A fitted model's guesses for materials that may not exist (not calculations):

With ML-HSE06, we obtain for the (0001) facet of Cu3 S3 Se1 Ta1 (R3m, no. 160) (from the bulk band edges) an IP of 5.40 eV.

With ML-HSE06, we obtain for the (010) facet of Sc2 Se1 Te2 (Immm, no. 71) (from the bulk band edges) an IP of 5.19 eV.